| crystal | space group | system | method | remark | (−1/0) level relative to the valence band maximum [eV] |
|---|---|---|---|---|---|
| Al2S3 (aluminium sulphide) | R-3m | Se-for-S substitution | ML-HSE | further charges may be stable | 2.6 |
| PuSc2K2S6 | C2/m | Sc-site vacancy | ML-HSE | further charges may be stable | 0.9 |
| CaSeO4 | I41/a | N on O's site | ML-DD-RSH-CAM | further charges may be stable | 4.7 |
| ZnCaSrP2 | Cmc21 | Li-for-Ca substitution | ML-HSE | further charges may be stable | 0.0 |
| AlLiSiS4 | I-4 | S-site vacancy | ML-HSE | further charges may be stable | 3.8 |
| GeSe2O6 | P21/c | Ga-for-Ge substitution | ML-HSE | further charges may be stable | 0.7 |
| VAg3Se3Te | R3m | Si-for-vanadium substitution | ML-HSE | further charges may be stable | 0.2 |
| ordered Sc2Se0.5S2.5 | C2/m | Ge-for-Se substitution | ML-r²SCAN with HSE06 band edges | further charges may be stable | 0.9 |
| MoO2Cl2 | Cc | Mo on Cl's site | ML-DD-RSH-CAM | further charges may be stable | 3.9 |
| ZnAg2SiS4 | Pmn21 | Cl-for-S substitution | ML-HSE | further charges may be stable | 2.2 |
| Zr3N4 (zirconium(IV) nitride) | Fd-3m | C-for-N substitution | ML-r²SCAN with HSE06 band edges | further charges may be stable | 0.7 |